Machine-learning estimates, not calculations

[ML-HSE06] polar orthorhombic HfO2, Mg on Hf's site next to W on Hf's site (remark: shallow levels aren't counted): ε(+2/0) above the valence band maximum = 0.91 eV